# Learned estimates of DFT results for real and hypothetical materials (not simulated directly)

Calculations on yttrium interstitial migration in YP (yttrium phosphide) (F-43m) (ion charge: 3, path: the easiest) with ML-r2SCAN on a learned potential's paths yield a migration barrier of 1.06 eV.
With ML-HSE06 on a learned potential's paths, we obtain for silver vacancy diffusion in Ag2ZnGeS4 (Pc) (ion charge: 1, path: the easiest) a migration barrier of 0.59 eV.